These calculated values have been blurred a little, so none is exact.

The approximate HSE06 with spin–orbit coupling number for the E_seg (bulk → site) of substitutional S on Si site 3 (4 Si neighbours) in plane 3 of the a-Ti0.50(Si,Ge)0.50/Si0.5Ge0.5 interface (wide sample 6) is about -0.99 eV.
Note that the approximate r2SCAN (VASP, relaxed) E_seg (bulk → site) for substitutional S on Ge site 8 of plane 5, with 1 Ge and 3 Si nearest neighbors, in wide sample 3 of an amorphous Ti0.50(Si,Ge)0.50 contact to Si0.5Ge0.5 is about -0.32 eV.
Within the approximate HSE06 with spin–orbit coupling approximation, the E_seg (bulk → site) for substitutional Al on Si site 5 (6 Ti and 2 Si neighbors) in the film of the amorphous Ti0.50Si0.50/Si contact (sample 6) takes the value -0.6 eV.
Method: approximate r2SCAN (VASP, relaxed); property: E_seg (bulk → site); structure: Se_Si at the a-Ti0.50(Si,Ge)0.50/Si0.5Ge0.5 contact (sample 10, plane 1, site 3, neighbors: 4 Ti, 1 Ge, 1 Si); value: about -1.91 eV.
Checked the approximate HSE06 with spin–orbit coupling E_seg (bulk → site) for Sb for Si in plane 3 (site 4, with 4 Si as neighbours) at a contact of amorphous Ti0.50Si0.50 on Si, sample 14 and got -0.73 eV.
The approximate r2SCAN (VASP, relaxed, force limit: 0.015, k points: 4, spin orbit: False) prediction for the E_seg (bulk → site) of Sb_Si at the a-Ti0.33(Si,Ge)0.67/Si0.5Ge0.5 contact (sample 4, plane 4, site 1, neighbours: 1 Ge, 3 Si) is about -0.37 eV.
If you need the E_seg (bulk → site) for the As_Si defect with 2 Ge and 2 Si in its coordination shell at site 2 in plane 3 of the Si0.5Ge0.5/a-Ti0.50(Si,Ge)0.50 junction (wide sample 10), approximate HSE06 with spin–orbit coupling gives about -0.90 eV.
Within the approximate r2SCAN (VASP, relaxed) approximation, the E_seg (bulk → site) for sample 23 of the junction between amorphous Ti0.50Si0.50 and the underlying Si with one Sn atom in an interstice of the film (site 1, coordination shell of 4 Ti and 5 Si) takes the value about -0.28 eV.
Here the E_seg (bulk → site) for As_Si at the a-Ti0.62(Si,Ge)0.38/Si0.5Ge0.5 contact (sample 2, plane 2, site 3, neighbors: 1 Ti, 2 Ge, 2 Si) is given by approximate HSE06 (VASP, unrelaxed, k points: 2) as about -0.7 eV.
Here the E_seg (bulk → site) for sample 3 of silicon contacted by amorphous Ti0.50Si0.50 with the Si atom at site 1 of plane 2 (adjacent to 1 Ti and 4 Si) replaced by In is given by approximate r2SCAN (VASP, relaxed, spin orbit: False) as about -1.29 eV.
As for B for Si in plane 1 (site 1, with 3 Co and 2 Si as neighbours) at a contact of amorphous Co0.50Si0.50 on Si, sample 1, the E_seg (bulk → site) with approximate r2SCAN (Ansatz, on VASP's structure) comes out at 0.1 eV.
Using approximate r2SCAN (VASP, unrelaxed, k points: 4, spin orbit: False), we find that the E_seg (bulk → site) for sample 3 of silicon contacted by amorphous Hf0.50Si0.50 with the Si atom at site 2 of plane 1 (adjacent to 3 Hf and 3 Si) replaced by C is -0.7 eV.
Entry for P for Ge in plane 1 (site 7, with 3 Ti, 1 Ge and 2 Si as neighbours) at a contact of amorphous Ti0.50(Si,Ge)0.50 on Si0.5Ge0.5, wide sample 2: approximate HSE06 with spin–orbit coupling E_seg (bulk → site) = -1.06 eV.
According to approximate HSE06 with spin–orbit coupling, the E_seg (bulk → site) for P substituting for Si in plane 3 (site 1, 4 Si neighbors) at the a-Ti0.50Si0.50/Si interface, wide sample 1 equals about -0.4 eV.
Q: What is the approximate r2SCAN (VASP, relaxed, force limit: 0.01) E_seg (bulk → site) for B for Si in the film (site 10, with 6 Ti and 3 Si as neighbours) at a contact of amorphous Ti0.33(Si,Ge)0.67 on Si0.5Ge0.5, sample 2? A: 0.10 eV.
For the E_seg (bulk → site) for substitutional aluminum on silicon site 1 of the film, surrounded by 2 Ge and 2 Si atoms, in sample 11 of an amorphous Ti0.50(Si,Ge)0.50 contact to Si0.5Ge0.5, the approximate HSE06 with spin–orbit coupling value is -1.0 eV.
Question: For substitutional Sb on Si site 5 (6 Ti and 2 Si neighbors) in the film of the amorphous Ti0.50Si0.50/Si contact (sample 23), what is the E_seg (bulk → site) in approximate HSE06 with spin–orbit coupling? Answer: -0.43 eV.
Approximate r2SCAN (VASP, relaxed, force limit: 0.02, k points: 4) E_seg (bulk → site) for sample 1 of the junction between amorphous Ti0.50Si0.50 and the underlying Si with one S atom in an interstice of the film (site 2, coordination shell of 1 Ti and 4 Si): about -2.54 eV.
